ML estimates for real and hypothetical materials

Sr2Sn in Pbam; ML-r2SCAN; bulk modulus divided by modulus of rigidity 1.57